Surrogate-model predictions

crystal, method, remark, work of separation [J/m²]
Fm-3m Na2O(111) on P63/mmc InGaO3(0001), ML-estimated r2SCAN+rVV10, -, 0.89
P42/mnm RuO2(100) on Fm-3m TbTe(100), ML-estimated r2SCAN+rVV10, -, 3.09
Pnnm NiSb2(110) on Fd-3m MgAl2O4(100), ML-estimated r2SCAN+rVV10, this method failed a lab check: work of separation, 1.17
TiSi2 (001) (C54 structure)–Ir (001) interface, ML-estimated r2SCAN+rVV10, "this method has passed no lab check, and failed one on pairs that react", 5.56
orthorhombic CuSe2 (101) deposited on hexagonal Ti2AlC (0001), ML-estimated r2SCAN+rVV10, -, 4.49
Pm-3m ZrRu(110) on Pn-3m SiC2N4(110), ML-estimated r2SCAN+rVV10, this method failed a lab check: work of separation, 1.27
Pnnm RuAs2(001) on R-3m SrCN2(11-20), ML-estimated r2SCAN+rVV10, -, 0.95
Fm-3m Au(111) on R-3m RbLaO2(0001), ML-estimated r2SCAN+rVV10, this method failed a lab check: work of separation, 0.52
orthorhombic PtGe2 (110) deposited on hexagonal AlB2 (10-12), ML-estimated r2SCAN+rVV10, -, 1.96
YB6 (111) (calcium hexaboride type)–Ir (001) interface, ML-estimated r2SCAN+rVV10, "this method has passed no lab check, and failed one on pairs that react", 3.86
hexagonal NbSi2 (0001) deposited on tetragonal MoO2 (101), ML-estimated r2SCAN+rVV10, -, 2.67
cubic Ta3Al2C (110) deposited on cubic Mg2Sn (110), ML-estimated r2SCAN+rVV10, this method failed a lab check: work of separation, 2.14
Pnma Ni2Si(100) on P-3m1 MgI2(0001), ML-estimated r2SCAN+rVV10, this method failed a lab check: work of separation, 0.52
Im-3m Mo(100) on P63/mmc WB2(0001), ML-estimated r2SCAN+rVV10, -, 5.5
cubic HfMo2 (111) deposited on hexagonal WN (0001), ML-estimated r2SCAN+rVV10, -, 6.46
cubic Li (100) deposited on orthorhombic ZrO2 (110), ML-estimated r2SCAN+rVV10, this method failed a lab check: work of separation, 1.61